Surrogate-model predictions

crystal, symmetry, case, method, remark, result
wurtzite GaN, -, vacancy of Ga next to interstitial O, estimated HSE06, shallow levels aren't counted, ε(+2/+1) measured down from the conduction band edge 2.99 eV
C, Fd-3m, fluorine at a carbon site beside substitutional beryllium on the carbon sublattice, ML-predicted HSE06, shallow levels aren't counted, depth of the -1/-2 level below the CBM 0.34 eV